Surrogate-model predictions (not simulated directly):

Calculations on Ta (110) on a Ge4As2Te7 (0001) substrate with ML-r²SCAN+rVV10 with HSE06 band edges (remark: this method failed a lab check) yield an electron barrier of 0.05 eV. With ML-r²SCAN+rVV10 with HSE06 band edges, we obtain for TiSi2 (010) (Cmcm) on a Cu2CdSnTe4 (001) substrate (remark: this method failed a lab check) an electron barrier of 0.16 eV. Calculations on Ta2B (001) on a BaTiF6 (01-12) substrate with ML-r²SCAN+rVV10 with HSE06 band edges (remark: this method failed a lab check) yield an electron barrier of 0.56 eV. Calculations on CuAl2 (101) on a LaSeF (10-10) substrate with ML-r²SCAN+rVV10 with HSE06 band edges (remark: this method failed a lab check) yield an electron barrier of 0.33 eV. Calculations on HfRu (110) on a PrOBr (001) substrate with ML-r²SCAN+rVV10 with HSE06 band edges (remark: this method failed a lab check; 4f levels left out) yield an electron barrier of 1.36 eV. Calculations on Sc2C (10-10) on a Ba2NF (10-14) substrate with ML-r²SCAN+rVV10 with HSE06 band edges (remark: this method failed a lab check) yield an electron barrier of 0.04 eV. With ML-r²SCAN+rVV10 with HSE06 band edges, we obtain for P6/mmm AlB2(10-12) on F-43m CdSe(110) (remark: this method failed a lab check) an electron barrier of -0.19 eV. With ML-r²SCAN+rVV10 with HSE06 band edges, we obtain for Ni3Se2 (01-12) on an AlGa3N4 (010) [wurtzite (11-20)] substrate (remark: this method failed a lab check) an electron barrier of 1.73 eV. With ML-r²SCAN+rVV10 with HSE06 band edges, we obtain for Ir (111) on a MoSe2 (0001) substrate (remark: this method failed a lab check) an electron barrier of 0.66 eV. Calculations on I4/mmm TiGa3(112) on Cmce BaSiN2(010) with ML-r²SCAN+rVV10 with HSE06 band edges (remark: this method failed a lab check) yield an electron barrier of 3.57 eV. With ML-r²SCAN+rVV10 with HSE06 band edges, we obtain for Pm-3m RuAl(110) on P-1 In4Sn3O12(001) (remark: this method failed a lab check) an electron barrier of -0.44 eV. Calculations on R-3m Sb(01-15) on F-43m BN(100), fit 2 with ML-r²SCAN+rVV10 with HSE06 band edges (remark: this method failed a lab check) yield an electron barrier of 3.20 eV. With ML-r²SCAN+rVV10 with HSE06 band edges, we obtain for YB4 (110) on a trigonal GeO2 (10-10) substrate (remark: this method failed a lab check) an electron barrier of 0.82 eV. With ML-r²SCAN+rVV10 with HSE06 band edges, we obtain for VNi3 (101) on a SnSe (100) (Pnma) substrate (remark: this method failed a lab check) an electron barrier of 0.05 eV. With ML-r²SCAN+rVV10 with HSE06 band edges, we obtain for Ag2F (10-10) on a ZnSnF6 (01-12) substrate (remark: this method failed a lab check) an electron barrier of 0.19 eV. With ML-r²SCAN+rVV10 with HSE06 band edges, we obtain for CoSi2 (110) on a K2MgH4 (001) substrate (remark: this method failed a lab check) an electron barrier of 3.52 eV.